Surrogate-model predictions

Q: What does ML-HSE06 give for Ag substituting for Si adjacent to a single C interstitial in 4H-SiC (P63mc)?
A: The Fermi-level-dependent binding energy at the valence band's top is 1.57 eV.

Task: estimate the surrogate HSE06 result for the nearest-neighbour configuration of the Be_B substitutional defect and Cl on the As sublattice in zinc-blende BAs.
Answer: Fermi-level-dependent binding energy at the conduction band's bottom 0.97 eV

Q: What does ML-predicted HSE06 give for F on O's site next to interstitial K in monoclinic HfO2 (P21/c)?
A: The energy gain upon F_O(+1) + K_i(+1) → F_O–K_i(+2) is -0.14 eV.

Task: estimate the ML-estimated HSE06 result for a nearest-neighbor pair of Sb at an Al site and substitutional Hf on the Al sublattice in θ-Al2O3 (remark: shallow levels aren't counted).
Answer: transition level above valence band (-2/-3) 6.55 eV

Q: What does ML-estimated HSE06 give for an extra Ni atom between lattice sites in the first coordination shell of an extra Fe atom between lattice sites in silicon?
A: The binding energy (positive if they attract) (Fermi level at the valence band's top) is 0.18 eV.

Task: estimate the ML-estimated HSE06 result for the -2 state of interstitially diffusing S in LaAlO3 (R-3c) (rhombohedral).
Answer: rate-limiting migration barrier 1.26 eV

Task: estimate the ML-HSE06 result for the Ti_C-Ni_i complex in diamond (remark: shallow levels aren't counted).
Answer: energy of the +2/+1 transition above the valence band top 0.4 eV

Q: What does surrogate HSE06 give for Ti on Sn's site next to interstitial C in rutile SnO2?
A: The binding energy (positive if they attract) (Ti_Sn(0) + C_i(+4) → Ti_Sn–C_i(+4)) is 0.95 eV.

Task: estimate the estimated HSE06 result for P on O's site next to interstitial O in β-Ga2O3.
Answer: binding energy (positive if they attract) (between neutral defects) 1.61 eV

Task: estimate the estimated HSE06 result for a nearest-neighbor pair of Sn on the Si site and substitutional Fe on the Si sublattice in α-quartz SiO2 (P3221) (remark: shallow levels aren't counted).
Answer: thermodynamic -1/-2 level above the valence band 7 eV

Task: estimate the surrogate r2SCAN result for Cl migration by the interstitial mechanism in Ge (Fd-3m) (diamond-cubic, charge -1).
Answer: migration energy 1.17 eV

Task: estimate the surrogate HSE06 result for a Fe_i interstitial beside Mn substituting for Ga in wurtzite GaN (remark: shallow levels aren't counted).
Answer: location of ε(+2/+1) above the valence band edge 0.77 eV